Surrogate-model predictions for real and hypothetical materials:

With an ML model of a dielectric-dependent hybrid + SOC, we obtain for the junction between SrZrO3 and KTaO3 grown on NdScO3(001) (remark: this method failed a lab check) a hole barrier from the first layer into the second of -0.34 eV.
Calculations on the junction between LaScO3 and SrSnO3 grown on NaNbO3(001) with an ML model of a dielectric-dependent hybrid + SOC (remark: this method failed a lab check) yield a hole barrier from the first layer into the second of 0.87 eV.
Calculations on the junction between β-AlxIn1−xGaO3 (x = 0.5) and β-(InxGa1−x)2O3 (x = 0.125) grown on β-Al0.75Ga1.25O3(010) with an ML model of a dielectric-dependent hybrid + SOC (remark: this method failed a lab check) yield a hole barrier from the first layer into the second of 0.27 eV.
Calculations on the junction between BaxSr1−xHfO3 (x = 0.5) and KTaxNb1−xO3 (x = 0.75) grown on BaSn0.5Ti0.5O3(001) with an ML model of a dielectric-dependent hybrid + SOC (remark: this method failed a lab check) yield a hole barrier from the first layer into the second of -0.36 eV.
With an ML model of a dielectric-dependent hybrid + SOC, we obtain for the junction between AgNbO3 and BaxCa1−xZrO3 (x = 0.5) grown on KTaO3(001) (remark: this method failed a lab check) a hole barrier from the first layer into the second of 1.17 eV.
Calculations on the junction between SrSnO3 and NaSbO3 grown on CaTiO3(001) with an ML model of a dielectric-dependent hybrid + SOC (remark: this method failed a lab check) yield a hole barrier from the first layer into the second of 0.37 eV.
With an ML model of a dielectric-dependent hybrid + SOC, we obtain for the junction between LaScO3 and SrHfO3 grown on CaHfO3(001) (remark: this method failed a lab check) a hole barrier from the first layer into the second of 0.54 eV.
Calculations on the junction between AgTaO3 and BaxCa1−xTiO3 (x = 0.5) grown on LaScO3(001) with an ML model of a dielectric-dependent hybrid + SOC (remark: this method failed a lab check) yield a hole barrier from the first layer into the second of 0.28 eV.
With an ML model of a dielectric-dependent hybrid + SOC, we obtain for LaLuO3/SrSnO3 on SrHfO3(001) (remark: this method failed a lab check) a hole barrier from the first layer into the second of 1.01 eV.
Calculations on the junction between β-Al0.25In0.25Ga1.5O3 and β-AlxIn1−xGaO3 (x = 0.5) grown on β-Al0.5Ga1.5O3(−201) with an ML model of a dielectric-dependent hybrid + SOC (remark: this method failed a lab check) yield a hole barrier from the first layer into the second of -0.29 eV.
With an ML model of a dielectric-dependent hybrid + SOC, we obtain for the junction between β-AlGaO3 and β-Ga2O3 grown on β-Al0.25In0.5Ga1.25O3(−201) (remark: this method failed a lab check) a hole barrier from the first layer into the second of -0.13 eV.
With an ML model of a dielectric-dependent hybrid + SOC, we obtain for Ba0.5Ca0.5TiO3/LaScO3 on KTaO3(001) (remark: this method failed a lab check) a hole barrier from the first layer into the second of 0.17 eV.
Calculations on PbHf0.25Sn0.75O3/PbSnO3 on SrZrO3(001) with an ML model of a dielectric-dependent hybrid + SOC (remark: this method failed a lab check) yield a hole barrier from the first layer into the second of 0.05 eV.
With an ML model of a dielectric-dependent hybrid + SOC, we obtain for the junction between β-Al0.75In0.5Ga0.75O3 and β-(AlxGa1−x)2O3 (x = 0.25) grown on β-Al0.5Ga1.5O3(010) (remark: this method failed a lab check) a hole barrier from the first layer into the second of 0.02 eV.
With an ML model of a dielectric-dependent hybrid + SOC, we obtain for the junction between LaAlxSc1−xO3 (x = 0.75) and LaGaO3 grown on BiAlO3(001) (remark: this method failed a lab check) a hole barrier from the first layer into the second of 0.09 eV.
Calculations on β-Ga2O3/β-Al0.25Ga1.75O3 on β-Al0.75In0.5Ga0.75O3(010) with an ML model of a dielectric-dependent hybrid + SOC (remark: this method failed a lab check) yield a hole barrier from the first layer into the second of -0.03 eV.